At the ML-r2SCAN level, the (010) facet of BaSrCo4Sb2As2 [Cmme] shows a specific surface energy of 0.6 J m-2.